Surrogate-model predictions

We ran surrogate r2SCAN+rVV10 on Im-3m Cs(110) on C2/c Ta2O5(100) (remark: this method failed a lab check: work of separation) and found that its separation work is 0.98 J/m^2.
When a film of cubic LaCd(110) on cubic YPt₃(110) is calculated with surrogate r2SCAN+rVV10, the separation work is 4.33 J/m^2.